Surrogate-model predictions

## indium disilicate (110) covered by LaCd(111)
ML-predicted r2SCAN+rVV10 results
remark: this method failed a lab check: work of separation
ideal work of separation (W_sep): 2.27 J m-2

## Pd3Sn(100) covered by titanium aluminide (001)
ML-predicted r2SCAN+rVV10 results
ideal work of separation (W_sep): 5.54 J m-2

## C2/m NbTe2(10-1) on Cmcm ZrSi(001)
ML-predicted r2SCAN+rVV10 results
ideal work of separation (W_sep): 1.05 J m-2

## KSmS2(10-14) covered by Cu2ZnSiTe4(001)
ML-predicted r2SCAN+rVV10 results
ideal work of separation (W_sep): 0.56 J m-2

## Ni2In3(01-11) covered by silicon ditelluride (01-11)
ML-predicted r2SCAN+rVV10 results
ideal work of separation (W_sep): 1.07 J m-2

## lanthanum fluoride selenide (10-10) covered by thorium oxytelluride (001)
ML-predicted r2SCAN+rVV10 results
ideal work of separation (W_sep): 0.65 J m-2

## LuMg(100) covered by tantalum nitride (10-10) [P-6m2]
ML-predicted r2SCAN+rVV10 results
ideal work of separation (W_sep): 3.12 J m-2

## gallium(010)–titanium monosilicide (210) interface
ML-predicted r2SCAN+rVV10 results
remark: this method has passed no lab check, and failed one on pairs that react
separation work: 2.01 J m-2

## BaNb4O6(001) covered by YNi2(111)
ML-predicted r2SCAN+rVV10 results
ideal work of separation (W_sep): 2.7 J m-2

## lutetium(0001) covered by V3Sb(111)
ML-predicted r2SCAN+rVV10 results
ideal work of separation (W_sep): 3.53 J m-2

## aluminum fluoride (11-20) covered by cadmium chloride (0001)
ML-predicted r2SCAN+rVV10 results
ideal work of separation (W_sep): 0.14 J m-2

## Pnma IrSi(010) on P63/mmc MnSb(10-10)
ML-predicted r2SCAN+rVV10 results
ideal work of separation (W_sep): 2.19 J m-2

## lutetium titanate (100) covered by TaNi2(001)
ML-predicted r2SCAN+rVV10 results
remark: this method failed a lab check: work of separation
ideal work of separation (W_sep): 1.37 J m-2

## gallium antimonide (100) covered by Li2PdO2(001)
ML-predicted r2SCAN+rVV10 results
ideal work of separation (W_sep): 0.51 J m-2

## ruthenium ditelluride (111) covered by cubic carbon(111)
ML-predicted r2SCAN+rVV10 results
ideal work of separation (W_sep): 2.15 J m-2

## sodium(111) covered by cadmium(10-11)
ML-predicted r2SCAN+rVV10 results
ideal work of separation (W_sep): 1.05 J m-2

## platinum tetrafluoride (100) covered by tetragonal molybdenum dioxide (101)
ML-predicted r2SCAN+rVV10 results
remark: this method failed a lab check: work of separation
ideal work of separation (W_sep): 2.88 J m-2

## P63/mcm Hf5Ge3(10-10) on Pnma SrNbO3(100)
ML-predicted r2SCAN+rVV10 results
ideal work of separation (W_sep): 2.82 J m-2

## silver molybdate (111) covered by Hf5Si3(0001)
ML-predicted r2SCAN+rVV10 results
remark: this method failed a lab check: work of separation
ideal work of separation (W_sep): 2.48 J m-2

## niobium(110)–Si-ended trimolybdenum silicide (110) interface
ML-predicted r2SCAN+rVV10 results
remark: this method has passed no lab check, and failed one on pairs that react
separation work: 4.11 J m-2

## trinickel boride (010) covered by tantalum ditelluride (20-1)
ML-predicted r2SCAN+rVV10 results
ideal work of separation (W_sep): 1.94 J m-2

## dihafnium sulfide (0001) covered by niobium arsenide (001)
ML-predicted r2SCAN+rVV10 results
ideal work of separation (W_sep): 4.39 J m-2

## HfPdSn(110) covered by cesium hexafluorogermanate (110)
ML-predicted r2SCAN+rVV10 results
ideal work of separation (W_sep): 0.78 J m-2

## Pm-3m LaPd3(110) on I41md TaP(101)
ML-predicted r2SCAN+rVV10 results
ideal work of separation (W_sep): 3.31 J m-2